Rough figures, taken from calculations and perturbed at random

| compound | system | functional | remark | thermodynamic charge transition level (+7/+5) from the valence band [eV] |
|---|---|---|---|---|
| monoclinic HfO2 | S at a site normally held by O adjacent to Sc at a site normally held by Hf | approximate HSE06 | the host may rearrange around S_O–Sc_Hf(+7); S_O–Sc_Hf(+7) may not be converged; S_O–Sc_Hf(+5) may not be converged; a level of S_O–Sc_Hf may be missing | 0.84 |